Approximate values from a learned model for known or invented materials (not first-principles results).

At the ML-r²SCAN level, MgAu<sub>14</sub>Ga (P4/mmm, #123) shows a bulk modulus of 144 GPa.